| compound | symmetry | theory | static dielectric constant |
|---|---|---|---|
| triclinic C22H30NiS4 | P-1 | ML-r2SCAN and r2SCAN+rVV10 | 4.04 |
| CaCrSi4O10 | P4/ncc | ML-r2SCAN+U and HSE06 | 6.03 |
| RbBaZrNbO6 | F-43m | ML-r²SCAN | 98 |
| monoclinic WSr3N4 | C2/c | ML-r²SCAN | 11.9 |
| tetragonal Cu3In3O8 | I41/amd | ML-r2SCAN, with HSE06's ε∞ | 12.4 |
| orthorhombic ordered Hf0.125Ti0.875O2 | Immm | ML-r²SCAN | 146 |
| monoclinic Na2InSi5SnP7 | P21/m | ML-r2SCAN+rVV10 | 12.8 |
| monoclinic TeIBrO8 | P2/m | ML-r²SCAN | 16.8 |
| NaBeSiO3(OH) | P21 | ML-r2SCANh | 6.31 |
| ZnAl4As4S | P63/m | ML-r²SCAN | 10.2 |
| monoclinic Se5CrO8 | C2/m | ML-r2SCAN+U and HSE06 | 10.2 |
| SrCu2GeSe4 | P3121 | ML-r2SCAN and r2SCAN+rVV10 | 12.3 |
| tetragonal Ca2Cs3Cl7 | I4/mmm | ML-r2SCAN and r2SCAN+rVV10 | 7.1 |
| La4Sc3AlO12 | P-1 | ML-r²SCAN | 29.3 |
| tetragonal LaSr6Ba2AsS8 | P42/mnm | ML-r2SCAN+rVV10 | 14.8 |
| monoclinic MoSnVCaO7 | Cc | ML-r2SCAN+U and HSE06 | 20.1 |
| orthorhombic FrH2VO4 | Pmm2 | ML-r²SCAN | 6.8 |
| rhombohedral PrTlTe2 | R-3m | ML-r2SCAN and r2SCAN+rVV10 | 20.5 |
| C9H15CoNO7P2 | Cc | ML-r2SCAN+U, with HSE06's ε∞ | 4.28 |
| orthorhombic Al2Ca2O5 | Fmmm | ML-r2SCANh | 11.8 |
| CoAsO4 | Pnma | ML-r2SCAN+U and HSE06 | 10.8 |
| LuTaO4 | I41/a | ML-r²SCAN | 22.3 |
| rhombohedral Li2BH6O | R-3 | ML-r²SCAN | 5.12 |
| orthorhombic PbPdSr2Ba2O8 | Pbam | ML-r²SCAN | 18.5 |